{"formula": "H32C31N4O4", "sg": "Cc, monoclinic", "case": "absolute temperature 300 K", "xc": "ML-r²SCAN", "isotope-pure lattice thermal conductivity (LTC) [W m⁻¹ K⁻¹]": 1.2}
{"formula": "CuGaGeSiP4", "sg": "I-4, tetragonal", "xc": "ML-r²SCAN", "isotopically pure average lattice thermal conductivity at 300 K (r2SCAN, BTE) [W m⁻¹ K⁻¹]": 37}
{"formula": "La3BiSe6", "sg": "Aem2, orthorhombic", "xc": "ML-r²SCAN", "isotopically pure average lattice thermal conductivity at 300 K (r2SCAN, BTE) [W m⁻¹ K⁻¹]": 1.1}
{"formula": "Ca2CrNb2O8", "sg": "P-1, triclinic", "case": "absolute temperature 300 K", "xc": "ML-r2SCAN+U", "isotope-pure lattice thermal conductivity (LTC) [W m⁻¹ K⁻¹]": 4}